{"compound": "F-43m GaP(110) on I222 Ag2BaSnS4(001)", "method": "ML-r2SCAN+rVV10 with HSE06 band edges", "ΔE_v (film relative to the substrate) [eV]": -0.32}
{"compound": "CaO2H2(0001)/cubic HfO2(110) interface", "method": "ML-r2SCAN+rVV10 with HSE06 band edges", "ΔE_v (film relative to the substrate) [eV]": -1.71}
{"compound": "CuInSe2(101)/AlF3(0001) interface", "method": "ML-r2SCAN+rVV10 with HSE06 band edges", "ΔE_v (film relative to the substrate) [eV]": 6.51}
{"compound": "SrMg2As2(10-11)/SrZnO2(100) interface", "method": "ML-r2SCAN+rVV10 with HSE06 band edges", "ΔE_v (film relative to the substrate) [eV]": 1.94}
{"compound": "rhombohedral GeTe(11-20)/Ba2CaWO6(112) interface", "method": "ML-r2SCAN+rVV10 with HSE06 band edges", "ΔE_v (film relative to the substrate) [eV]": 3.72}
{"compound": "rhombohedral BaTiO3(11-20)/GaP(110) interface", "method": "ML-r2SCAN+rVV10 with HSE06 band edges", "ΔE_v (film relative to the substrate) [eV]": -3.33}
{"compound": "MgSe(100)/MgO(100) interface", "method": "ML-r2SCAN+rVV10 with HSE06 band edges", "ΔE_v (film relative to the substrate) [eV]": 1.73}
{"compound": "RbH(100)/SrO(100) interface", "method": "ML-r2SCAN+rVV10 with HSE06 band edges", "ΔE_v (film relative to the substrate) [eV]": 0.24}
{"compound": "Fd-3m Bi2Sn2O7(110) on F-43m SiC(110)", "method": "ML-r2SCAN+rVV10 with HSE06 band edges", "ΔE_v (film relative to the substrate) [eV]": -1.26}
{"compound": "La2Hf2O7(110)/TiO2(101) (I41/amd) interface", "method": "ML-r2SCAN+rVV10 with HSE06 band edges", "ΔE_v (film relative to the substrate) [eV]": 0.33}
{"compound": "cubic HfO2(110)/MgWO4(110) interface", "method": "ML-r2SCAN+rVV10 with HSE06 band edges", "ΔE_v (film relative to the substrate) [eV]": 0.92}
{"compound": "Cs2TeBr6(111)/hexagonal MoTe2(0001) interface", "method": "ML-r2SCAN+rVV10 with HSE06 band edges", "ΔE_v (film relative to the substrate) [eV]": -1.24}
{"compound": "HfGeTe4(010)/BaSnO3(110) interface, fit 2", "method": "ML-r2SCAN+rVV10 with HSE06 band edges", "ΔE_v (film relative to the substrate) [eV]": 2.80}
{"compound": "KYS2(0001)/KDyS2(10-14) interface", "method": "ML-r2SCAN+rVV10 with HSE06 band edges", "remark": "4f levels left out", "ΔE_v (film relative to the substrate) [eV]": 1.53}
{"compound": "GdAlO3(100)/Sr3SiO(100) interface", "method": "ML-r2SCAN+rVV10 with HSE06 band edges", "remark": "4f levels left out", "ΔE_v (film relative to the substrate) [eV]": -5.11}
{"compound": "P4/nmm BiOI(001) on Aea2 Si2CN4(100)", "method": "ML-r2SCAN+rVV10 with HSE06 band edges", "ΔE_v (film relative to the substrate) [eV]": 0.12}
{"compound": "La4O4Se3(100)/Ge(111) interface, fit 3", "method": "ML-r2SCAN+rVV10 with HSE06 band edges", "ΔE_v (film relative to the substrate) [eV]": -1.38}
{"compound": "TiO2(101) (P42/mnm)/BAs(110) interface, fit 3", "method": "ML-r2SCAN+rVV10 with HSE06 band edges", "ΔE_v (film relative to the substrate) [eV]": -2.80}
{"compound": "BaHI(001)/BaSnF6(11-20) interface", "method": "ML-r2SCAN+rVV10 with HSE06 band edges", "ΔE_v (film relative to the substrate) [eV]": 5.25}
{"compound": "AuBr(001)/SrTiO3(100) interface, fit 2", "method": "ML-r2SCAN+rVV10 with HSE06 band edges", "ΔE_v (film relative to the substrate) [eV]": 0.74}
{"compound": "Sb2Se3(100)/HoNiSb(110) interface", "method": "ML-r2SCAN+rVV10 with HSE06 band edges", "remark": "4f levels left out", "ΔE_v (film relative to the substrate) [eV]": -0.86}
{"compound": "Fm-3m HfO2(110) on Fm-3m HoN(100)", "method": "ML-r2SCAN+rVV10 with HSE06 band edges", "remark": "4f levels left out", "ΔE_v (film relative to the substrate) [eV]": -2.23}
{"compound": "Si(110)/LuNiSb(110) interface", "method": "ML-r2SCAN+rVV10 with HSE06 band edges", "ΔE_v (film relative to the substrate) [eV]": -0.33}
{"compound": "BaO2(110)/SrGeTeO6(11-22) interface, fit 2", "method": "ML-r2SCAN+rVV10 with HSE06 band edges", "ΔE_v (film relative to the substrate) [eV]": 2.33}